Values estimated by a neural network for real and hypothetical materials:

[ML-DFT-HSE06] SrCu2MnS4 (I-42m): predicted band gap = 0.00 eV
[ML-GW (G0W0@r2SCAN)] RbV2SbO8 (Pnma): predicted band gap = 5.46 eV